# A fitted model's guesses for materials that may not exist (not calculations)

ML-r2SCAN meta-GGA run on rhombohedral Ag2SF (R-3m) finished: sunlight absorbed by an opaque piece = 58.4 %
ML-r2SCAN meta-GGA run on YRhAg3 (P21/m) finished: sunlight absorbed by an opaque piece = 41.1 %
ML-r2SCAN meta-GGA run on tetragonal CaNiGe (P4/nmm) finished: sunlight absorbed by an opaque piece = 47.0 %
ML-r2SCAN meta-GGA run on orthorhombic Nb14VRh (Cmmm) finished: sunlight absorbed by an opaque piece = 30.6 %